| formula | functional | remark | work per unit area to separate the interface without relaxation [J m-2] |
|---|---|---|---|
| crystalline Ta3MoN4 on amorphous ZrO2 | ML-r2SCAN | a learned potential made the glass | 1.45 |